These calculated values have been blurred a little, so none is exact

Be on In's site next to Zn on In's site in zinc-blende InP [F-43m] was studied in approximate DFT-HSE06 (remark: the host may rearrange around Be_In–Zn_In(0)), where its transition level below conduction band (0/-2) equals 0.71 eV.

The Hf_Al–Y_Al center in α-Al2O3 [R-3c, no. 167] was studied in approximate DFT-HSE06 (remark: some electrons of Hf_Al–Y_Al(-2) may be the host's own; some electrons of Hf_Al–Y_Al(-3) may be the host's own), where its transition level below conduction band (-2/-3) equals 0.17 eV.

The Hf_La–Hf_La center in A-type La2O3 was studied in approximate DFT-HSE06, where its transition level below conduction band (+2/0) equals 0.53 eV.

The Ag_Cd–Na_Cd center in zinc blende CdTe [F-43m, no. 216] was studied in approximate DFT-HSE06, where its transition level below conduction band (0/-2) equals 1.07 eV.